Compound & Symmetry & Case & Theory & Remark & Result \\
\hline
ZrSi (zirconium monosilicide) & Pnma, no. 62 & (210) slab & ML-RPBE & - & H adsorption energy (RPBE) -0.10 eV \\
AlAg₂O₂F & Cmcm, no. 63 & - & ML-HSE & - & estimated VBM–CBM gap 2.22 eV \\
(001) SnCdAsP surface & I2₁2₁2₁, no. 24 & from the bulk band edges & ML-r²SCAN & - & ionization potential (IP) 5.12 eV \\
Au(001)/Ti-terminated orthorhombic perovskite-structured CaTiO₃(010) & - & - & ML-r2SCAN+rVV10 & this method failed a lab check & work of separation W_sep 0.89 J m-2 \\
CuV₂As₃O₁₂ & C2, no. 5 & - & ML-r2SCAN+U & - & estimated VBM–CBM gap 0.42 eV \\
cuprite Cu₂O(110) grown on rhombohedral B₆P(10-11) & - & - & ML-r2SCAN+rVV10 & this method failed a lab check & work of separation W_sep 2.29 J m-2 \\
IrY₂AgO₆ & P2₁/c, no. 14 & - & ML-HSE & - & estimated VBM–CBM gap 1.29 eV \\
Hf (hafnium metal) & P6₃/mmc, no. 194 & single germanium impurity atom & ML-r²SCAN & - & heat of solution with respect to the pure elemental solute -0.63 eV \\
(TeO₂)₀.₄₅(HfO₂)₀.₃₆₇(Al₂O₃)₀.₁₈₃ glass & - & - & ML-r2SCAN+rVV10 & a learned potential made the glass & density 6.06 g/cm^3 \\
GaLa₃O₆ & R-3, no. 148 & - & ML-r2SCAN+rVV10 & - & estimated VBM–CBM gap 4.33 eV \\
(SiO₂)₀.₇₂₆(Y₂O₃)₀.₁₇₈(Al₂O₃)₀.₀₉₆ glass & - & - & ML-r²SCAN & a learned potential made the glass & ΔE_form -3.19 eV per atom \\
bilayer of Ti₂PS₂ & - & - & ML-r2SCAN+rVV10 & this method failed a lab check & ideal work of separation 0.371 J m-2 \\